Surrogate-model predictions

Crystal	Method	Remark	Ideal work of separation (W_sep) [J m-2]
P6_3/mmc AuSn(10-10)/I4/m Ti5Se4(110)	ML-r2SCAN+rVV10	-	0.94
Pm-3m TiIr3(111)/Fd-3m Pd13Te3(111)	ML-r2SCAN+rVV10	-	3.5
Pm-3m SmRh(110)/Fm-3m Al(110)	ML-r2SCAN+rVV10	-	2.89
P-62m TaN(10-10)/Fm-3m SrO(100)	ML-r2SCAN+rVV10	this method failed a lab check: work of separation	1.9
C2/m AlNbO4(001) on I4/mmm Sr2TiO4(001)	ML-r2SCAN+rVV10	-	0.99
P63/mmc Hf(10-10) on P-3m1 Ni2In3(10-10)	ML-r2SCAN+rVV10	-	3.51
I4/mmm Gd2BiO2(001)/I-42m Cu2CdGeTe4(001)	ML-r2SCAN+rVV10	this method failed a lab check: work of separation	2.22
P6_3/mmc Sr(0001)/Fd-3m LiZn(100)	ML-r2SCAN+rVV10	-	1.05
P21/c NdS2(100) on P63/mmc WSe2(0001)	ML-r2SCAN+rVV10	-	0.38
Pm-3m AuZn(110)/Fm-3m RbI(110)	ML-r2SCAN+rVV10	this method failed a lab check: work of separation	0.41
P63/mmc Zr(10-11) on F-43m TaRuSb(100)	ML-r2SCAN+rVV10	this method failed a lab check: work of separation	3.23
Pm-3n Nb3Au(111)/P-62m CaAgAs(0001)	ML-r2SCAN+rVV10	this method failed a lab check: work of separation	1.62
P6_3/mmc Hf3Al3C5(0001)/P6_3/mmc Ti2AlN(10-10)	ML-r2SCAN+rVV10	-	1.65
P4_2/mnm MoO2(101)/R-3m PtCoO2(0001)	ML-r2SCAN+rVV10	-	4.03
Pm-3n Nb3Te(111)/R-3m Bi2Te2S(0001)	ML-r2SCAN+rVV10	this method failed a lab check: work of separation	2.03
P6_3/mmc PtSb(10-10)/P-4m2 Si3Ge(210) [diamond structure (310)]	ML-r2SCAN+rVV10	this method failed a lab check: work of separation	1.96